| Formula | Symmetry | System | Method | Result |
|---|---|---|---|---|
| La3SO2 | R-3m | - | ML-r²SCAN+U | mean sound velocity vm 3.05 km/s |
| Li4Mg(BO3)2 | Pnnm | - | ML-r²SCAN + spin-orbit coupling | VB spin-splitting coefficient α 0.0000 eV Å |
| Be3Ca2Se5(0001) surface | P-3m1 | from the bulk band edges | ML-r²SCAN+rVV10 | electron affinity (EA) 3.39 eV |
| GeCO4(010) surface | Cmmm | from the bulk band edges | ML-HSE06 | electron affinity (EA) 4.87 eV |